Machine-learning estimates, not calculations

At the ML-estimated HSE06 level, interstitial Ta atoms in the +3 charge state in zinc-blende ZnSe shows a migration barrier of 1.34 eV.